# Values estimated by a neural network for known or invented materials

Calculations on HfZn4N4 (No. 87) with ML-r2SCAN, without spin-orbit coupling, over all directions yield an electron band mass of 0.3 m_e.

Calculations on IrK5O6 (No. 12) with ML-r²SCAN yield an electron band mass of 13 m_e.

Calculations on Ca9In2Bi4Te6Se12 (Cmc21) with ML-r2SCAN+rVV10 yield an electron band mass of 0.3 m_e.

With ML-r²SCAN, we obtain for Ag2BaSe2 (No. 166) an electron band mass of 0.16 m_e.

With ML-r2SCAN+U, we obtain for Li2Hf2(PO4)3 (Pbcn) an electron band mass of 8 m_e.

Calculations on Sr4GeTeI2 (No. 10) with ML-r2SCAN+rVV10 yield an electron band mass of 0.4 m_e.

Calculations on SrYAgO3 (No. 4) with ML-r²SCAN yield an electron band mass of 0.8 m_e.

Calculations on Ge10H12SeN3O6S (No. 4) with ML-r2SCAN+rVV10 yield an electron band mass of 2.4 m_e.

With ML-r2SCAN+rVV10, without spin-orbit coupling, over all directions, we obtain for GaBa2KTe4 (No. 2) an electron band mass of 0.6 m_e.

Calculations on MoCaKCl6 (No. 163) with ML-r2SCAN+rVV10 yield an electron band mass of 12 m_e.

With ML-r2SCAN+rVV10, we obtain for ordered Tl2ZnI1.5Br1.5Cl (No. 2) an electron band mass of 0.7 m_e.

With ML-r2SCAN+rVV10, we obtain for C13H13ClP2O (No. 2) an electron band mass of 6 m_e.

With ML-r²SCAN, we obtain for Sr3In2O6 (No. 58) an electron band mass of 0.4 m_e.

Calculations on ordered Ba0.125Ca0.875F2 (No. 225) with ML-r²SCAN yield an electron band mass of 0.6 m_e.

With ML-r2SCAN+rVV10, we obtain for C14H11N3O2 (No. 2) an electron band mass of 7 m_e.

With ML-r²SCAN, we obtain for Al3AgK2F12 (No. 5) an electron band mass of 0.6 m_e.